Crystal	Method	Remark	Result
Cd0.4375Mg0.5625S0.9375Se0.0625/InP on GaSb(001)	ML-HSE06 with spin–orbit coupling	this method failed a lab check	Ec(InP) - Ec(Cd0.4375Mg0.5625S0.9375Se0.0625) -0.44 eV
GaAs0.25P0.75/Si0.15625Ge0.84375 on InP(001)	ML-HSE06 with spin–orbit coupling	this method failed a lab check	Ec(Si0.15625Ge0.84375) - Ec(GaAs0.25P0.75) -0.17 eV